Surrogate-model predictions for possibly hypothetical materials (not simulated directly)

crystal, space group, case, functional, remark, (+1/0) charge transition level above the VBM [eV]
Y4V3PdF16, P1, F vacancy, ML-HSE06 hybrid DFT, further charges may be stable, 1.14
Ga2InN3, "Cmc2_1, orthorhombic", indium-site dysprosium, ML-HSE06 hybrid DFT, further charges may be stable; 4f levels left out, 0.01
orthorhombic Zn2VN3, Cmc21, point defect Al_Zn, ML-r2SCAN with HSE06 band edges, further charges may be stable, 2.26
Ge4Si, P41212, Ge vacancy, ML-DD-RSH-CAM, further charges may be stable, 0.09
monoclinic YCuTeS, P21/c, point defect Ni_Cu, ML-r2SCAN with HSE06 band edges, further charges may be stable, 0.32
tetragonal Ag2MgGeO4, I-4, point defect F_O, ML-r2SCAN with HSE06 band edges, further charges may be stable, 1.91
antifluorite K2Te, -, point defect I_Te, ML-HSE06 hybrid DFT, further charges may be stable, 2.87
monoclinic Si(TeO3)2, P21/c, point defect Te_i, ML-r2SCAN with HSE06 band edges, further charges may be stable, 2.72
orthorhombic AlSnP3, Imm2, point defect v_P, ML-DD-RSH-CAM, further charges may be stable, 0.44
orthorhombic Cd2Ga2Hf2O9, Pbcn, point defect Hf_Ga, ML-r2SCAN with HSE06 band edges, further charges may be stable, 4.20
olivine-type Mg2GeS4, -, point defect S_Ge, ML-HSE06 hybrid DFT, further charges may be stable, 1.23
monoclinic C7H9NO, P21/c, point defect Cl_O, ML-HSE06 hybrid DFT, further charges may be stable, 1.93
monoclinic Ge7Si9, Pm, point defect P_Ge, ML-r2SCAN with HSE06 band edges, further charges may be stable, 0.95
CaCu2O4, I41/a, Au on Cu's site, ML-HSE06 hybrid DFT, further charges may be stable, 1.05
CH10AlFN2O6P2, Cmcm, S on F's site, ML-HSE06 hybrid DFT, further charges may be stable, 2.13
orthorhombic Mg3WN4, Pmn21, point defect Al_Mg, ML-r2SCAN with HSE06 band edges, further charges may be stable, 3.94
Zn3GaN3, P212121, N vacancy, ML-r2SCAN with HSE06 band edges, further charges may be stable, 1.38
tetragonal Sr2AlTaO6, I4/m, point defect H_i, ML-r2SCAN with HSE06 band edges, further charges may be stable, 4.18
tetragonal HgMgTe2, P-4m2, point defect Pr_Hg, ML-HSE06 hybrid DFT, further charges may be stable; 4f levels left out, 1.43
monoclinic LaVO4, -, point defect Cl_O, ML-r2SCAN with HSE06 band edges, further charges may be stable, 3.39
hexagonal MgTe, P63/mmc, point defect Br_Te, ML-r2SCAN+rVV10 with HSE06 band edges, further charges may be stable, 1.51
TbBi2O4Br, P4/mmm, F on O's site, ML-HSE06 hybrid DFT, further charges may be stable; 4f levels left out, 2.31
orthorhombic BaCa2(ZrO3)2F2, Cmcm, point defect v_O, ML-r2SCAN with HSE06 band edges, further charges may be stable, 4.32
rhombohedral ZnSnO3, R3c, point defect Ag_O, ML-r2SCAN with HSE06 band edges, further charges may be stable, 2.76
tetragonal Ca5OS4, I-4m2, point defect O_i, ML-HSE06 hybrid DFT, further charges may be stable, 0.27
stibiocolumbite (NbSbO4), -, point defect Cl_O, ML-r2SCAN+rVV10 with HSE06 band edges, further charges may be stable, 3.07
cubic MgZn3S4, P-43m, point defect Al_Zn, ML-HSE06 hybrid DFT, further charges may be stable, 3.55
Ca2Si5N8, Cc, interstitial N, ML-r2SCAN with HSE06 band edges, further charges may be stable, 1.32
Ca2ZnN2, I4/mmm, interstitial N, ML-HSE06 hybrid DFT, further charges may be stable, 0.45
triclinic BiPSe3Te, P-1, point defect v_Se, ML-DD-RSH-CAM, further charges may be stable, 0.51
triclinic La9Ag3Ge4Se22S, P-1, point defect v_Ag, ML-HSE06 hybrid DFT, further charges may be stable, 0.23
tetragonal Hg4BeSe5, I-4, point defect F_Se, ML-r2SCAN+rVV10 with HSE06 band edges, further charges may be stable, 0.58